# Estimates from a network trained on simulations for known or invented materials

We ran ML-r²SCAN+rVV10 on Al1 Ba2 Bi7 In1 (P4/mmm, tetragonal) and found that its localised surface plasmon Q factor (−ε1/ε2) for 633 nm light is 0.52.
We ran ML-r2SCAN on Au1 In6 Mg2 Sc2 (P4/mmm, tetragonal) and found that its localised surface plasmon Q factor (−ε1/ε2) for 633 nm light is 0.34.
When Sr4In2Ag5 (R32) is calculated with ML-r2SCAN, the localised surface plasmon Q factor (−ε1/ε2) for 633 nm light is 0.66.
When C2 Sb1 Te1 Ti4 (P-6m2, hexagonal) is calculated with ML-r2SCAN, the localised surface plasmon Q factor (−ε1/ε2) for 633 nm light is 0.12.
When Ga5 Rh1 Y1 (P4/mmm, tetragonal) is calculated with ML-r2SCAN, the localised surface plasmon Q factor (−ε1/ε2) for 633 nm light is 0.07.
We ran ML-r2SCAN on Ca1 In1 Pt2 (P63/mmc, hexagonal) and found that its localised surface plasmon Q factor (−ε1/ε2) for 633 nm light is 0.60.
We ran ML-r2SCAN on Ag2 Ca3 Ir1 (P-1, triclinic) and found that its localised surface plasmon Q factor (−ε1/ε2) for 633 nm light is 0.46.
When Hf3 Pt4 Zn7 (P4mm, tetragonal) is calculated with ML-r2SCAN, the localised surface plasmon Q factor (−ε1/ε2) for 633 nm light is 0.22.
We ran ML-r2SCAN on Au1 Hf6 Sb2 (P-62m, hexagonal) and found that its localised surface plasmon Q factor (−ε1/ε2) for 633 nm light is 0.02.
When Pt3 Sn1 Zr1 (P4mm, tetragonal) is calculated with ML-r2SCAN, the localised surface plasmon Q factor (−ε1/ε2) for 633 nm light is 0.05.
When Bi7Pd3Ga (P3m1) is calculated with ML-r2SCAN, the localised surface plasmon Q factor (−ε1/ε2) for 633 nm light is 0.55.
We ran ML-r2SCAN on SrNiCuGe (R3m) and found that its localised surface plasmon Q factor (−ε1/ε2) for 633 nm light is 0.39.
We ran ML-r2SCAN on Al3 Ir2 Sn2 Zn2 Zr7 (Pmmm, orthorhombic) and found that its localised surface plasmon Q factor (−ε1/ε2) for 633 nm light is 0.01.
We ran ML-r2SCAN on NiAu2Sn2Ge2 (Pmmn) and found that its localised surface plasmon Q factor (−ε1/ε2) for 633 nm light is 0.55.
When Cu4 Si3 Sn1 Sr2 (P-4m2, tetragonal) is calculated with ML-r2SCAN, the localised surface plasmon Q factor (−ε1/ε2) for 633 nm light is 0.74.
When C1 Fe10 Pt6 (P4/nmm, tetragonal) is calculated with ML-r2SCAN, the localised surface plasmon Q factor (−ε1/ε2) for 633 nm light is 0.13.
When Al1 Cu2 Ni9 (P4/mmm, tetragonal) is calculated with ML-r2SCAN, the localised surface plasmon Q factor (−ε1/ε2) for 633 nm light is 0.64.
When Ag7 Al3 (Pm, monoclinic) is calculated with ML-r2SCAN, the localised surface plasmon Q factor (−ε1/ε2) for 633 nm light is 1.07.
We ran ML-r2SCAN on Cu1 Ge4 Rh3 Sr2 (P-4m2, tetragonal) and found that its localised surface plasmon Q factor (−ε1/ε2) for 633 nm light is 0.87.
When Fe3 Ru5 (R-3m, rhombohedral) is calculated with ML-r2SCAN, the localised surface plasmon Q factor (−ε1/ε2) for 633 nm light is 0.35.
We ran ML-r2SCAN on Pd10 Sc1 Sr1 (Pmmm, orthorhombic) and found that its localised surface plasmon Q factor (−ε1/ε2) for 633 nm light is 0.44.
We ran ML-r2SCAN on Co3 Hf3 Mo4 Nb6 Ta2 (Cm, monoclinic) and found that its localised surface plasmon Q factor (−ε1/ε2) for 633 nm light is 0.11.
When Ag2 Ca1 Sn4 Sr8 (C2/m, monoclinic) is calculated with ML-r2SCAN, the localised surface plasmon Q factor (−ε1/ε2) for 633 nm light is 0.02.
We ran ML-r2SCAN on Mg1 Rh2 Zr3 (P4/mmm, tetragonal) and found that its localised surface plasmon Q factor (−ε1/ε2) for 633 nm light is 0.30.
When Cu8SbSe2 (C2/m) is calculated with ML-r2SCAN, the localised surface plasmon Q factor (−ε1/ε2) for 633 nm light is 0.10.
When BaCaAuGa (F-43m) is calculated with ML-r2SCAN, the localised surface plasmon Q factor (−ε1/ε2) for 633 nm light is 0.42.
We ran ML-r2SCAN on La3Y7Si4 (C2/m) and found that its localised surface plasmon Q factor (−ε1/ε2) for 633 nm light is 0.02.
We ran ML-r2SCAN on Ag5 Mg1 (Cmmm, orthorhombic) and found that its localised surface plasmon Q factor (−ε1/ε2) for 633 nm light is 6.14.
We ran ML-r2SCAN on Ca1 Pd4 Ru8 (I4/mmm, tetragonal) and found that its localised surface plasmon Q factor (−ε1/ε2) for 633 nm light is 0.48.
When Ti6Mn3Fe10Ge3 (R-3m) is calculated with ML-r2SCAN, the localised surface plasmon Q factor (−ε1/ε2) for 633 nm light is 0.00.
We ran ML-r2SCAN on Fe1 Pd2 S1 (Fm-3m, cubic) and found that its localised surface plasmon Q factor (−ε1/ε2) for 633 nm light is 0.08.
When Cu3 Pt4 Sb1 (Pmma, orthorhombic) is calculated with ML-r2SCAN, the localised surface plasmon Q factor (−ε1/ε2) for 633 nm light is 0.26.